Estimated by a model fitted to DFT

| Crystal | Symmetry | Case | Method | Result |
|---|---|---|---|---|
| HfSiO4 | #141 | pair made of substitutional aluminum on the hafnium site and interstitial vanadium | ML-predicted DFT-HSE06 | binding energy (positive if they attract) (Al_Hf(-1) + vanadium_i(-2) → Al_Hf–vanadium_i(-3)) -0.39 eV |
| silicon | - | complex of Cl at a site normally held by Si and C at a site normally held by Si at nearest-neighbour separation | ML-predicted HSE06 | binding energy of the pair in charge state +1 1.23 eV |
| germanium | - | C on Ge's site next to interstitial Fe | surrogate HSE06 | energy released by the reaction C_Ge(0) + Fe_i(0) → C_Ge–Fe_i(0) 0.11 eV |
| α-quartz SiO2 | - | Zn on Si's site next to interstitial Cu | ML-HSE06 | binding energy (positive if they attract) (Zn_Si(-2) + Cu_i(+1) → Zn_Si–Cu_i(-1)) 2.93 eV |